According to ML-r2SCAN+rVV10 with HSE06 band edges, Zn on Mg's site in Mg2Zn3TeSe4 in I-4m2 (in the growth that favours it most) (remark: further charges may be stable) has a formation energy (E<sub>F</sub> = E<sub>g</sub>/2) of -0.1 eV.
According to an ML model of the study of a defect (r2SCAN, against HSE06's band edges), a N<sub>O</sub> center in GaO<sub>5</sub>SY<sub>3</sub> in R3m (remark: further charges may be stable) has an E<sub>form</sub> (mid-gap Fermi level, growth conditions favoring the defect) of 1.8 eV.
According to ML-r2SCAN+rVV10 with HSE06 band edges, Y on Sc's site in YScTe3Se in P-1 (in the growth that favours it most) (remark: further charges may be stable) has a formation energy (E<sub>F</sub> = E<sub>g</sub>/2) of 0.1 eV.
At the ML-r2SCAN+rVV10 with HSE06 band edges level, W on Sb's site in SbAs3Se6 in P21/m (in the growth that favours it most) (remark: further charges may be stable) shows a formation energy (E<sub>F</sub> = E<sub>g</sub>/2) of 1.7 eV.
At the ML-r2SCAN with HSE06 band edges level, an As<sub>Se</sub> center in AgBaFSe in P4/nmm (Δμ at the growth limit of lowest defect ΔH<sub>f</sub>) (remark: further charges may be stable) shows a formation energy (E<sub>F</sub> = E<sub>g</sub>/2) of 1.5 eV.
According to ML-r2SCAN+rVV10 with HSE06 band edges, a Sb<sub>Te</sub> center in ordered Cd<sub>0.8</sub>Zn<sub>0.2</sub>Te in R3m (Δμ at the growth limit of lowest defect ΔH<sub>f</sub>) (remark: further charges may be stable) has a formation energy (E<sub>F</sub> = E<sub>g</sub>/2) of 0.6 eV.
According to ML-r2SCAN with HSE06 band edges, Li on Cd's site in Na2CdPtO4 in P2/m (in the growth that favours it most) (remark: further charges may be stable) has a formation energy (E<sub>F</sub> = E<sub>g</sub>/2) of -0.4 eV.
At the ML-r2SCAN with HSE06 band edges level, Mn on Ti's site in Ba2MnTiO6 in R3m (in the growth that favours it most) (remark: further charges may be stable) shows a formation energy (E<sub>F</sub> = E<sub>g</sub>/2) of -0.1 eV.
According to an ML model of the study of a defect (r2SCAN, against HSE06's band edges), an Al<sub>Si</sub> center in As<sub>4</sub>BeCdSi<sub>2</sub> in I-4 (remark: further charges may be stable) has an E<sub>form</sub> (mid-gap Fermi level, growth conditions favoring the defect) of -0.3 eV.
According to ML-r2SCAN with HSE06 band edges, a F<sub>O</sub> center in gadolinium tantalate in Pbcn (Δμ at the growth limit of lowest defect ΔH<sub>f</sub>) (remark: further charges may be stable) has a formation energy (E<sub>F</sub> = E<sub>g</sub>/2) of -0.8 eV.
According to an ML model of the study of a defect (r2SCAN, against HSE06's band edges, with one trapped carrier's self-interaction removed), F on O's site in AlTaO4 in Pbcn (remark: further charges may be stable) has an E<sub>form</sub> (mid-gap Fermi level, growth conditions favoring the defect) of -1.1 eV.
At the ML-r2SCAN+rVV10 with HSE06 band edges level, a Br<sub>Ag</sub> center in AgBr<sub>2</sub>PSe<sub>2</sub> in I-4m2 (Δμ at the growth limit of lowest defect ΔH<sub>f</sub>) (remark: further charges may be stable) shows a formation energy (E<sub>F</sub> = E<sub>g</sub>/2) of 1.0 eV.
According to ML-r2SCAN with HSE06 band edges, Co on La's site in LaY7O12 in C2/c (in the growth that favours it most) (remark: further charges may be stable) has a formation energy (E<sub>F</sub> = E<sub>g</sub>/2) of 1.4 eV.
At the ML-r2SCAN+rVV10 with HSE06 band edges level, a F<sub>S</sub> center in As<sub>4</sub>CdIn<sub>4</sub>S in R3m (Δμ at the growth limit of lowest defect ΔH<sub>f</sub>) (remark: further charges may be stable) shows a formation energy (E<sub>F</sub> = E<sub>g</sub>/2) of 0.7 eV.
According to an ML model of the study of a defect (r2SCAN, against HSE06's band edges), interstitial H in ZrTa2O7 in Pnna (remark: further charges may be stable) has an E<sub>form</sub> (mid-gap Fermi level, growth conditions favoring the defect) of -0.2 eV.
According to ML-r2SCAN with HSE06 band edges, interstitial Ag in AgScSe2 in P-3m1 (in the growth that favours it most) (remark: further charges may be stable) has a formation energy (E<sub>F</sub> = E<sub>g</sub>/2) of 1.1 eV.